Estimated by a model fitted to DFT

compound	theory	remark	work of separation [J/m²]
P63/mmc Dy(10-10) on P63/m Si3N4(10-10)	ML-estimated r²SCAN+rVV10	this method failed a lab check: work of separation	3.6
K3OI(100) with a PbSb2O6(10-12) overlayer	ML-estimated r²SCAN+rVV10	-	1.8